Crystal & Symmetry & System & Theory & Remark & Result \\
\hline
sodium holmium oxide (NaHoO$_2$) & C2/c & oxygen self-interstitial & ML-HSE06 hybrid DFT & further charges may be stable; 4f levels left out & trap level E$_t$ − E$_v$ (0/+) 0.61 eV \\
AlP$_{0.125}$As$_{0.875}$/Ga$_{0.125}$Al$_{0.875}$As heterojunction (substrate: GaAs(110)) & - & - & ML-HSE06 with spin–orbit coupling & this method failed a lab check & VBO (AlAs$_{0.875}$P$_{0.125}$ relative to Al$_{0.875}$Ga$_{0.125}$As) -0.12 eV \\
Si$_3$Bi$_5$RhAu & Imm2 & - & ML-r²SCAN+rVV10 & - & plasma frequency 3.54 eV \\
monoclinic I6 K3 Na2 Rb1 & No. 12 & - & ML-r²SCAN+rVV10 & - & average electron effective mass 0.32 mₑ \\
barium molybdenum oxide (BaMo$_2$O$_6$) & P3m1 & - & ML-r2SCAN meta-GGA & without LO-TO splitting & highest Γ-point phonon frequency 812 1/cm \\
Au-La-Ag compound Au$_2$LaAg & Fm$\bar{3}$m & (111) face & ML-RPBE & - & *OH adsorption energy ΔE from RPBE -0.90 eV \\
melt-quenched amorphous Ti–Al–Zr–Y–O–N (20.27 at.% Ti, 9.94 at.% Al, 8.74 at.% Zr, 0.79 at.% Y, 32.54 at.% O and 27.72 at.% N) & - & - & ML-r2SCAN meta-GGA & a learned potential made the glass & static dielectric constant ε$_0$ 26.3 \\
AlGaN$_2$(0001) with a TaIr overlayer & - & - & ML-r2SCAN meta-GGA & - & γ$_{int}$ 1.55 J m⁻² \\
La$_2$TeO$_6$ & P321 & - & ML-DD-RSH-CAM with spin-orbit coupling & - & predicted band gap E$_g$ 6.56 eV \\
Cs$_2$WOCl$_5$ & P2$_1$/c & - & ML-r²SCAN+U & - & bulk modulus B 12.7 GPa \\
Mg2Pt2Al & Immm & - & ML-r2SCAN meta-GGA & - & predicted band gap E$_g$ 0.00 eV \\
Se & R$\bar{3}$m & dilute Sn dopant & ML-r²SCAN+rVV10 & - & solution energy referenced to the solute's elemental chemical potential -0.68 eV \\
YLu$_3$NiMoO$_9$ & P$\bar{1}$ & - & ML-HSE06 with spin-orbit coupling where it matters, over all directions & - & average electron effective mass 5.1 mₑ \\
Sn$_{0.8}$Dy$_{0.2}$Te$_{1.9}$ on top of 4H-SiC & - & - & ML-r²SCAN with hybrid band edges & a learned potential made the glass; this method failed a lab check; 4f levels left out & conduction band discontinuity (Sn$_{0.8}$Dy$_{0.2}$Te$_{1.9}$ relative to 4H-SiC) 0.14 eV \\
RbAsO$_3$ & Fmm2 & - & ML-r2SCAN meta-GGA & - & shear modulus 12.1 GPa \\
Co-Cd compound CoCd$_3$ & I4/mmm & (114) face & ML-r2SCAN meta-GGA & - & workfunction 4.15 eV \\